# ML estimates for possibly hypothetical materials

1. Rb₃CdNi₂F₉ (rubidium cadmium nickel fluoride) (P3̄m1): ML-r2SCAN+U splitting between the lowest CB and the next like-spin CB 0.16 eV
2. Tl₃NpLa₃S₈ (thallium neptunium lanthanum sulfide) (R3̄m): ML-r2SCAN+rVV10 splitting between the lowest CB and the next like-spin CB 0.02 eV
3. K3Np3HfSe8 (R-3m): ML-r2SCAN+rVV10 splitting between the lowest CB and the next like-spin CB 0.16 eV
4. EuRa₂SbO₆ (Fm3̄m): ML-r2SCAN splitting between the lowest CB and the next like-spin CB 3.75 eV
5. NaLiCrO4 (Cmcm): ML-r2SCAN+U splitting between the lowest CB and the next like-spin CB 0.02 eV
6. O₆H₆N₄NiS₂ (P2₁2₁2₁): ML-r2SCAN+rVV10 splitting between the lowest CB and the next like-spin CB 0.01 eV
7. Sr₉Ni₇O₂₁ (strontium nickel oxide) (P1): ML-r2SCAN+U splitting between the lowest CB and the next like-spin CB 0.01 eV
8. MnLu₂Se₄ (manganese lutetium selenide) (C2/m): ML-r2SCAN splitting between the lowest CB and the next like-spin CB 0.34 eV
9. Ca₂AlMoO₆ (calcium aluminum molybdenum oxide) (R3̄m): ML-r2SCAN+U splitting between the lowest CB and the next like-spin CB 0.02 eV
10. Mo(PO4)F (C2/c): ML-r2SCAN+U splitting between the lowest CB and the next like-spin CB 0.09 eV
11. GaSc₂VO₆ (gallium scandium vanadium oxide) (P1): ML-r2SCAN+U splitting between the lowest CB and the next like-spin CB 0.74 eV
12. Np6CCl12 (P1): ML-r2SCAN+U splitting between the lowest CB and the next like-spin CB 0.01 eV